{"formula": "Bi14Te13Se8", "sg": "R-3", "xc": "ML-r2SCAN", "electronic part of the relative permittivity at the r²SCAN level": 20.5}